Machine-learning estimates, not calculations

According to estimated r²SCAN+rVV10, a PrCd(110) [Pm-3m]/TmNiSb(110) [F-43m] stack (remark: this method failed a lab check: work of separation) has a work of separation per unit area of 1.99 J/m2.